crystal  method  remark  hole barrier from the first layer into the second [eV]
junction between BaTiO$_{3}$ and Ba$_{0.5}$Sr$_{0.5}$Zr$_{0.75}$Sn$_{0.25}$O$_{3}$ (substrate: La$_{0.5}$Y$_{0.5}$ScO$_{3}$(001))  an ML model of a dielectric-dependent hybrid with spin–orbit coupling  this method failed a lab check  0.9
BaSn0.25Ti0.75O3/LaScO3 on Ba0.5Pb0.5SnO3(001)  an ML model of a dielectric-dependent hybrid with spin–orbit coupling  this method failed a lab check  0.1
junction between β-In$_{0.25}$Ga$_{1.75}$O$_{3}$ and β-Al$_{1.25}$In$_{0.25}$Ga$_{0.5}$O$_{3}$ (substrate: β-Al$_{1.5}$Ga$_{0.5}$O$_{3}$(001))  an ML model of a dielectric-dependent hybrid with spin–orbit coupling  this method failed a lab check  0.2
junction between β-Al$_{0.25}$Ga$_{1.75}$O$_{3}$ and β-In$_{0.5}$Ga$_{1.5}$O$_{3}$ (substrate: β-Al$_{1.5}$In$_{0.5}$O$_{3}$(010))  an ML model of a dielectric-dependent hybrid with spin–orbit coupling  this method failed a lab check  0.0
junction between SrSn$_{0.75}$Ti$_{0.25}$O$_{3}$ and NaTaO$_{3}$ (substrate: SrHf$_{0.5}$Sn$_{0.5}$O$_{3}$(001))  an ML model of a dielectric-dependent hybrid with spin–orbit coupling  this method failed a lab check  -0.3
junction between BaTiO$_{3}$ and Ba$_{0.5}$Ca$_{0.5}$SnO$_{3}$ (substrate: LaAl$_{0.5}$In$_{0.5}$O$_{3}$(001))  an ML model of a dielectric-dependent hybrid with spin–orbit coupling  this method failed a lab check  1.0
β-Al1.5In0.25Ga0.25O3/β-Al1.25In0.25Ga0.5O3 on β-Al1.25In0.25Ga0.5O3(001)  an ML model of a dielectric-dependent hybrid with spin–orbit coupling  this method failed a lab check  -0.1
junction between K$_{0.5}$Na$_{0.5}$SbO$_{3}$ and KNb$_{0.25}$Sb$_{0.75}$O$_{3}$ (substrate: SrTiO$_{3}$(001))  an ML model of a dielectric-dependent hybrid with spin–orbit coupling  this method failed a lab check  -0.1
junction between KTaO$_{3}$ and CaTiO$_{3}$ (substrate: CaHfO$_{3}$(001))  an ML model of a dielectric-dependent hybrid with spin–orbit coupling  this method failed a lab check  -0.2
KTa0.5Sb0.5O3/K0.5Ag0.5Ta0.75Sb0.25O3 on YInO3(001)  an ML model of a dielectric-dependent hybrid with spin–orbit coupling  this method failed a lab check  -0.4
junction between KNbO$_{3}$ and La$_{0.5}$Y$_{0.5}$Al$_{0.75}$Lu$_{0.25}$O$_{3}$ (substrate: SrZrO$_{3}$(001))  an ML model of a dielectric-dependent hybrid with spin–orbit coupling  this method failed a lab check  0.2
junction between K$_{0.5}$Ag$_{0.5}$NbO$_{3}$ and KNb$_{0.5}$Sb$_{0.5}$O$_{3}$ (substrate: LSAT(001))  an ML model of a dielectric-dependent hybrid with spin–orbit coupling  this method failed a lab check  1.2
junction between β-Al$_{1.5}$In$_{0.5}$O$_{3}$ and β-Al$_{1.25}$Ga$_{0.75}$O$_{3}$ (substrate: β-Al$_{1.25}$Ga$_{0.75}$O$_{3}$(010))  an ML model of a dielectric-dependent hybrid with spin–orbit coupling  this method failed a lab check  -0.1
junction between β-AlGaO$_{3}$ and β-Ga$_{2}$O$_{3}$ (substrate: β-AlIn$_{0.25}$Ga$_{0.75}$O$_{3}$($\bar{2}$01))  an ML model of a dielectric-dependent hybrid with spin–orbit coupling  this method failed a lab check  -0.2
β-Al0.25Ga1.75O3/β-Al1.25In0.25Ga0.5O3 on β-Al0.75Ga1.25O3(010)  an ML model of a dielectric-dependent hybrid with spin–orbit coupling  this method failed a lab check  0.2
junction between SrHfO$_{3}$ and Ba$_{0.5}$Sr$_{0.5}$Zr$_{0.25}$Hf$_{0.75}$O$_{3}$ (substrate: La$_{0.5}$Y$_{0.5}$LuO$_{3}$(001))  an ML model of a dielectric-dependent hybrid with spin–orbit coupling  this method failed a lab check  0.0
SrSnO3/K0.5Na0.5SbO3 on PbHf0.5Sn0.5O3(001)  an ML model of a dielectric-dependent hybrid with spin–orbit coupling  this method failed a lab check  -0.2
junction between β-Al$_{0.5}$In$_{0.5}$GaO$_{3}$ and β-Al$_{0.5}$In$_{0.25}$Ga$_{1.25}$O$_{3}$ (substrate: β-Al$_{0.5}$Ga$_{1.5}$O$_{3}$($\bar{2}$01))  an ML model of a dielectric-dependent hybrid with spin–orbit coupling  this method failed a lab check  0.3
junction between Ca$_{0.5}$Pb$_{0.5}$TiO$_{3}$ and KTaO$_{3}$ (substrate: KTa$_{0.5}$Nb$_{0.5}$O$_{3}$(001))  an ML model of a dielectric-dependent hybrid with spin–orbit coupling  this method failed a lab check  1.3
junction between SrZr$_{0.25}$Ti$_{0.75}$O$_{3}$ and PbTiO$_{3}$ (substrate: SrTiO$_{3}$(001))  an ML model of a dielectric-dependent hybrid with spin–orbit coupling  this method failed a lab check  -1.2
β-Al0.75Ga1.25O3/β-Al1.25In0.25Ga0.5O3 on β-Al0.5Ga1.5O3(001)  an ML model of a dielectric-dependent hybrid with spin–orbit coupling  this method failed a lab check  0.1
Ca0.5Pb0.5SnO3/CaSnO3 on KTaO3(001)  an ML model of a dielectric-dependent hybrid with spin–orbit coupling  this method failed a lab check  1.5
junction between PbSnO$_{3}$ and Ba$_{0.5}$Sr$_{0.5}$Zr$_{0.75}$Sn$_{0.25}$O$_{3}$ (substrate: PbSnO$_{3}$(001))  an ML model of a dielectric-dependent hybrid with spin–orbit coupling  this method failed a lab check  1.1
K0.5Na0.5NbO3/PbTiO3 on KTaO3(001)  an ML model of a dielectric-dependent hybrid with spin–orbit coupling  this method failed a lab check  -1.0